| crystal | symmetry | theory | result |
|---|---|---|---|
| MoRuP | P4/mmm, No. 123 | ML-DFT-r2SCAN | shear modulus G 126 GPa |
| GaAl₄P₅ | P2₁, No. 4 | ML-LAK | predicted VBM–CBM gap 2.45 eV |